The numbers that follow are not calculations or measurements: all are machine-learned estimates of what the specified method would give. Some random noise has been added.

What does ML-predicted r2SCAN+rVV10 give for the work of separation after relaxation of the Ga(010)/Sr-ended cubic perovskite-type SrVO3(001) interface after the addition of 6.9 atoms/nm² of C (remark: this method has passed no lab check, and failed one on pairs that react)? 0.8 J/m².
We consider the nearest-neighbour pair of the Hf_Ge substitutional defect and Ba occupying one Ge site in SiGe (F-43m), for which the ML-predicted HSE06 neutral-state binding energy is 1.0 eV.
The value we adopt for the ML-predicted r2SCAN bulk-to-interface segregation energy of a single Ti interstitial at the junction of ScGe (CrB type) and Ge(001) (remark: an idealized interface) is -1.19 eV.
As for WB(110) (α-MoB structure) covered first with C at 1/3 monolayer coverage and then with NiAl(110) (remark: not checked against measurements), the interfacial work of separation with ML-predicted r2SCAN comes out at about 2.5 J/m².
Entry for the first-neighbour pair formed by an extra O atom between lattice sites and a single Ti atom replacing Y in Y2O3 (Ia-3): ML-predicted HSE06 binding energy (cost of moving the two defects far apart, all species neutral) = 4.7 eV.
Within the ML-predicted HSE06 approximation, the binding energy (cost of moving the two defects far apart, all species neutral) for Mn on the Al sublattice in the first coordination shell of a single Li interstitial in wurtzite AlN takes the value 0.8 eV.
The ML-predicted r2SCAN+rVV10 value of the relaxed work of separation for an interface holding 7.4 H atoms per square nanometre between La(111) and Ti-ended aluminium diboride-type TiB2(0001) (remark: this method has passed no lab check, and failed one on pairs that react) is about 2.19 J/m2.
Applied to the defect in germanium made by adding the Zn_i defect to the GaV cluster, ML-predicted HSE06 gives the neutral-interstitial binding energy as 4.2 eV.
Property: association energy (energy released on pairing, with all species neutral); system: the 1NN complex of interstitial S with N substituting for O in ZrSiO4 (I41/amd); ML-predicted HSE06 value: 1.93 eV.
The ML-predicted r2SCAN+rVV10 prediction for the relaxed separation work of the Tl(0001)/TaC(001) (rock salt structure) junction incorporating 2/3 ML of H (remark: this method has passed no lab check, and failed one on pairs that react) is 1.25 J/m².
For a single Ag atom replacing Ga adjacent to an extra Pt atom between lattice sites in zinc-blende GaSb, the binding energy (cost of moving the two defects far apart, all species neutral) at the ML-predicted HSE06 level of theory is 0.8 eV.
Going by ML-predicted r2SCAN, the segregation energy (best interface site versus semiconductor bulk, negative values favour pile-up) for a single B atom replacing Si at the interface of Si(111) with an overlayer of Ti2In5 (remark: an idealized interface) should be about -1.15 eV.
In the ML-predicted r2SCAN description of Te occupying one Si site at an interface site in the YIn/Si(111) stack (remark: an idealized interface), the dopant segregation energy is about -3.2 eV.
